Surrogate-model predictions for materials that may not exist (not calculations).

Within ML-r2SCAN, Ca15IrO14 [P-1] is found to have a maximum atomic magnetic moment μ_max of 0.42 μB.
Ti14Os5O4N17 [P4/mmm] was studied in ML-r2SCAN, where its maximum atomic magnetic moment μ_max equals 0.224 μB.